# Predictions of a model fitted to DFT for possibly hypothetical materials

orthorhombic Ca2TiPt3Pb6O16 (space group Imma, #74) was studied in ML-r2SCAN meta-GGA, where its speed of sound (longitudinal) equals 4.08 km s⁻¹.

orthorhombic La4ScMg3 (space group Pmmm, #47) was studied in ML-r2SCAN meta-GGA, where its speed of sound (longitudinal) equals 3.65 km s⁻¹.

triclinic K2Na2IrO4 (space group P-1, #2) was studied in ML-r2SCAN meta-GGA, where its speed of sound (longitudinal) equals 4.08 km s⁻¹.

Within ML-r2SCAN meta-GGA, rhombohedral Sr2Cu6CAs (space group R-3m, #166) is found to have a speed of sound (longitudinal) of 4.52 km s⁻¹.